# A fitted model's guesses for possibly hypothetical materials (not calculations)

With ML-HSE06, we obtain for DyLu3Mn2O12W2 (space group Cmc21) an electronic dielectric constant of 4.8. With ML-r²SCAN+rVV10, we obtain for N13H11FO4 (space group P2/m) a formation energy per atom of -0.3 eV per atom. With an ML model of a learned potential, we obtain for a-Sr0.49Al0.32Ti0.19O1.35 a ρ of 3.9 g cm⁻³. With ML-r2SCAN, we obtain for BaO6P2 (space group P63/mcm) a hole effective mass mh* of 1.8 m₀. With ML-r2SCAN, we obtain for an IrSi/β-Ga2O3(001) stack an interfacial energy of 1.2 J/m². With ML-r²SCAN+rVV10, we obtain for a-Sn0.66Na0.17In0.12Ge0.05O1.685 (remark: a learned potential made the glass) a ρ of 6.0 g cm⁻³. With ML-r²SCAN+rVV10, we obtain for CdBiH16C10BrO6 (space group P21/m) a modulus of rigidity of 9 GPa. Calculations on the W3Os/a-HfO2 interface with ML-r2SCAN (remark: a learned potential made the glass) yield an unrelaxed interfacial separation energy per unit area of 3.0 J/m². Calculations on a-Zr0.48Si0.3Y0.22O1.89 with an ML model of a learned potential yield a ρ of 4.4 g cm⁻³. With ML-r2SCAN, we obtain for a (0001) slab of N3NaTi2 (space group P63/mmc) an ionization potential (IP) of 1.4 eV. With ML-r²SCAN+rVV10 with HSE06 band edges, we obtain for a Ti(0001) coating on Ta2O5(111) a barrier height ΦBn of 0.6 eV. Calculations on Ag14SnZn (space group Amm2) with ML-r2SCAN yield a modulus of rigidity of 26 GPa.